Surrogate-model predictions

RuAl2 (001) [Fddd] on top of Si2N2O (110) [Cmc2_1] by surrogate r2SCAN+rVV10 => ideal work of separation (W_sep) 2.05 J m⁻²
DyH2 (111) [Fm-3m] on top of MoS2 (0001) [P6_3/mmc] by surrogate r2SCAN+rVV10 (remark: this method failed a lab check: work of separation) => ideal work of separation (W_sep) 1.07 J m⁻²
ZrSi2 (010) [Cmcm] on top of GdNbO4 (010) [C2/c] by surrogate r2SCAN+rVV10 (remark: this method failed a lab check: work of separation) => ideal work of separation (W_sep) 1.99 J m⁻²
P6/mmm ScB2(0001) on P6222 TaGe2(0001) by surrogate r2SCAN+rVV10 => ideal work of separation (W_sep) 4.06 J m⁻²
Fd-3m LaNi2(110) on Pm-3m YB6(110) by surrogate r2SCAN+rVV10 => ideal work of separation (W_sep) 3.57 J m⁻²
NbTe4 (100) [P4/mcc] on top of HgCdO2 (100) [C2/m] by surrogate r2SCAN+rVV10 (remark: this method failed a lab check: work of separation) => ideal work of separation (W_sep) 0.52 J m⁻²
NbSb2 (20-1) [C2/m] on top of ZrSiO4 (100) [I4_1/amd] by surrogate r2SCAN+rVV10 (remark: this method failed a lab check: work of separation) => ideal work of separation (W_sep) 0.54 J m⁻²
interface between Sr (111) and Ni2B (101) by surrogate r2SCAN+rVV10 (remark: this method has passed no lab check, and failed one on pairs that react) => separation work 2.66 J m⁻²
P6/mmm VB2(10-12) on Pnma PtSi(100) by surrogate r2SCAN+rVV10 => ideal work of separation (W_sep) 4.02 J m⁻²
P63/mmc Mg(0001) on Im-3m Ra(100) by surrogate r2SCAN+rVV10 => ideal work of separation (W_sep) 0.79 J m⁻²
C2/m TaSb2(20-1) on I4/mmm In(110) by surrogate r2SCAN+rVV10 => ideal work of separation (W_sep) 1.22 J m⁻²
SrNiF6 (10-10) [R-3m] on top of TiS3 (10-1) [P2_1/m] by surrogate r2SCAN+rVV10 => ideal work of separation (W_sep) 0.43 J m⁻²
NbSi2 (0001) [P6_222] on top of YCo5 (0001) [P6/mmm] by surrogate r2SCAN+rVV10 => ideal work of separation (W_sep) 5.27 J m⁻²
PtSe2 (0001) [P-3m1] on top of CaTi2O4 (001) [Cmcm] by surrogate r2SCAN+rVV10 => ideal work of separation (W_sep) 1.29 J m⁻²
MnSb (10-10) [P6_3/mmc] on top of Ta3Al2C (110) [P4_132] by surrogate r2SCAN+rVV10 => ideal work of separation (W_sep) 2.51 J m⁻²
Pa (110) [I4/mmm] on top of CaHBr (001) [P4/nmm] by surrogate r2SCAN+rVV10 (remark: this method failed a lab check: work of separation) => ideal work of separation (W_sep) 0.38 J m⁻²
TaRu (111) [P4/mmm] on top of Li (110) [Im-3m] by surrogate r2SCAN+rVV10 => ideal work of separation (W_sep) 2.83 J m⁻²
Cu2SnTe3 (101) [Imm2] on top of Nb3Au (100) [Pm-3n] by surrogate r2SCAN+rVV10 => ideal work of separation (W_sep) 2.81 J m⁻²
CuFeO2 (01-12) [R-3m] on top of Ca2Si (001) [Pnma] by surrogate r2SCAN+rVV10 => ideal work of separation (W_sep) 1.41 J m⁻²
Pnma BiF3(100) on F-43m CuI(111)B by surrogate r2SCAN+rVV10 => ideal work of separation (W_sep) 0.35 J m⁻²
P63/mmc InGaO3(0001) on P63/mmc AgCoO2(0001) by surrogate r2SCAN+rVV10 => ideal work of separation (W_sep) 1.29 J m⁻²
NbIr3 (110) [Pm-3m] on top of LaCd (111) [Pm-3m] by surrogate r2SCAN+rVV10 => ideal work of separation (W_sep) 3.95 J m⁻²
Nb (110) [Im-3m] on top of ZrH2 (112) [I4/mmm] by surrogate r2SCAN+rVV10 => ideal work of separation (W_sep) 2.73 J m⁻²
YIr2 (100) [Fd-3m] on top of CaPtO3 (110) [Cmcm] by surrogate r2SCAN+rVV10 (remark: this method failed a lab check: work of separation) => ideal work of separation (W_sep) 3.89 J m⁻²